ML-r2SCAN + spin-orbit coupling predicts that triclinic C15H16Ba5 (P-1) has a coefficient α of the SOC-induced valence-band spin splitting of 0.0000 eV Å.